# Properties predicted by machine learning for materials that may not exist

We ran ML-r2SCAN on Sr2Nb2O5 (space group P-1) and found that its bulk modulus (K) is 129 GPa.
When Sr3P4O13 (space group P-1) is calculated with ML-r2SCAN, the bulk modulus (K) is 59 GPa.
When Ba3(PO4)2 (space group R-3m) is calculated with ML-r2SCAN+rVV10, the bulk modulus (K) is 81 GPa.
When Mn2Al6Sn21Te10 (space group P4mm) is calculated with ML-r2SCAN, the bulk modulus (K) is 42 GPa.
We ran ML-r2SCAN+rVV10 on cubic ZnBBi (space group F-43m) and found that its bulk modulus (K) is 77 GPa.
We ran ML-r2SCAN+rVV10 on orthorhombic CsGaTi2O6 (space group Immm) and found that its bulk modulus (K) is 59 GPa.
We ran ML-r2SCAN on monoclinic Ra3In2(PO4)4 (space group P2_1/c) and found that its bulk modulus (K) is 67 GPa.
When monoclinic Mo3Al4In2 (space group C2) is calculated with ML-r2SCAN, the bulk modulus (K) is 143 GPa.
When CaLaAl4Co2 (space group Amm2) is calculated with ML-r2SCAN, the bulk modulus (K) is 65 GPa.
We ran ML-r2SCAN on orthorhombic Ni5Pt3 (space group Immm) and found that its bulk modulus (K) is 225 GPa.
We ran ML-r2SCAN on hexagonal ErAgIn (space group P-62m) and found that its bulk modulus (K) is 81 GPa.
We ran ML-r2SCAN on BaMnZn2CuAu (space group Cm) and found that its bulk modulus (K) is 57 GPa.